## La$_{5}$HfZr$_{2}$ (space group Pbam, no. 55)
ML-r²SCAN results
Drude plasma frequency: 2.70 eV

## Ce1 Co4 La2 (space group R-3m)
ML-r²SCAN results
Drude plasma frequency: 2.07 eV

## La$_{4}$MgHf$_{3}$ (space group P4/mmm, no. 123)
ML-r²SCAN results
Drude plasma frequency: 3.26 eV

## ScZn3Ge2 (space group P6/mmm)
ML-r²SCAN results
Drude plasma frequency: 5.07 eV

## YGaGe (space group Cmcm, no. 63)
ML-r²SCAN results
Drude plasma frequency: 4.70 eV

## Ca$_{2}$La$_{4}$Ni$_{3}$N$_{6}$ (space group Immm, no. 71)
ML-r²SCAN results
Drude plasma frequency: 2.00 eV

## Ca3YMn2Fe2O13 (space group Pmmm, No. 47)
ML-r2SCAN+U results
Drude plasma frequency: 1.83 eV

## ordered Pd$_{2}$Al$_{2.5}$Ga$_{0.5}$ (space group C2/m, no. 12)
ML-r²SCAN results
Drude plasma frequency: 5.99 eV

## MgNi$_{5}$Ga$_{4}$ (space group P4/mmm, no. 123)
ML-r²SCAN results
Drude plasma frequency: 6.24 eV

## Ba$_{3}$Ge$_{5}$ (space group Cmcm, no. 63)
ML-r²SCAN results
Drude plasma frequency: 2.08 eV

## Pd3PtSb2 (space group Cmc21)
ML-r²SCAN results
Drude plasma frequency: 3.15 eV

## Zr3Ir2Ga (space group P4/mmm)
ML-r²SCAN results
Drude plasma frequency: 4.30 eV

## ScTa$_{8}$Fe$_{4}$NiPd$_{8}$ (space group C2/m, no. 12)
ML-r²SCAN results
Drude plasma frequency: 2.61 eV

## V$_{12}$Ag$_{7}$O (space group P2/m, no. 10)
ML-r²SCAN results
Drude plasma frequency: 2.32 eV

## Hf$_{3}$Mg$_{2}$MnTe$_{12}$ (space group Immm, no. 71)
ML-r2SCAN+rVV10 results
Drude plasma frequency: 2.27 eV

## HfPt$_{4}$Cu$_{3}$ (space group I4/mmm, no. 139)
ML-r²SCAN results
Drude plasma frequency: 4.41 eV

## SnLa$_{4}$Se$_{5}$ (space group C2, no. 5)
ML-r2SCAN+rVV10 results
Drude plasma frequency: 2.20 eV

## La$_{6}$Ag$_{5}$ (space group Immm, no. 71)
ML-r²SCAN results
Drude plasma frequency: 2.89 eV

## La$_{8}$Pt$_{3}$Au (space group R$\bar{3}$m, no. 166)
ML-r2SCAN+rVV10 results
Drude plasma frequency: 2.73 eV

## Sr$_{5}$Ni$_{6}$Zn (space group Immm, no. 71)
ML-r²SCAN results
Drude plasma frequency: 2.71 eV

## Ca$_{2}$Mg$_{3}$Au$_{2}$ (space group C2/m, no. 12)
ML-r²SCAN results
Drude plasma frequency: 4.91 eV

## InV$_{4}$Te$_{8}$ (space group P$\bar{4}$2m, no. 111)
ML-r2SCAN+rVV10 results
Drude plasma frequency: 0.57 eV

## Ba$_{6}$PdAg$_{5}$ (space group Cmmm, no. 65)
ML-r²SCAN results
Drude plasma frequency: 4.00 eV

## VCo5Pt6 (space group Immm)
ML-r²SCAN results
Drude plasma frequency: 4.28 eV

## La$_{2}$CoZnAs (space group P4/mmm, no. 123)
ML-r2SCAN+rVV10 results
Drude plasma frequency: 3.48 eV

## Hf$_{3}$Mn$_{6}$GaFe$_{6}$C$_{4}$ (space group I4/mmm, no. 139)
ML-r²SCAN results
Drude plasma frequency: 1.84 eV

## Cr$_{2}$RuC (space group Pnma, no. 62)
ML-r²SCAN results
Drude plasma frequency: 2.16 eV

## Ti$_{5}$Pt$_{6}$Ga (space group Immm, no. 71)
ML-r²SCAN results
Drude plasma frequency: 2.84 eV

## Ag14MgCo (space group Amm2)
ML-r²SCAN results
Drude plasma frequency: 5.25 eV

## Ti$_{5}$Sn$_{2}$C$_{3}$ (space group R$\bar{3}$m, no. 166)
ML-r²SCAN results
Drude plasma frequency: 4.04 eV

## Ca$_{2}$YScSe$_{4}$ (space group P2/m, no. 10)
ML-r²SCAN results
Drude plasma frequency: 3.94 eV

## Nb$_{4}$Ag$_{3}$Cu$_{4}$ (space group Immm, no. 71)
ML-r²SCAN results
Drude plasma frequency: 4.48 eV